Rough figures, taken from calculations and perturbed at random

Task: estimate the approximate HSE06 result for S on N's site next to a vacancy of N in cubic BN (remark: S_N–v_N can rearrange into a lower defect; v_N can rearrange into a lower defect).
Answer: binding energy (positive if they attract) (Fermi level at the valence band's top) -1.64 eV

Task: estimate the approximate HSE06 result for a nearest-neighbor pair of a lithium interstitial and a boron atom occupying a germanium site in germanium.
Answer: binding energy (Fermi level at mid-gap) 0.38 eV

Task: estimate the approximate HSE06 result for a complex of one Ga atom in place of a host Si atom and As substituting for Si at nearest-neighbour separation in low quartz (SiO2).
Answer: defect-pair binding energy for As_Si(+1) + Ga_Si(-1) → As_Si–Ga_Si(0) 1.09 eV

Q: What does approximate HSE06 give for F on S's site next to Nb on Mo's site in 2H-MoS2?
A: The binding energy associated with F_S(+1) + Nb_Mo(-1) → F_S–Nb_Mo(0) is 1.04 eV.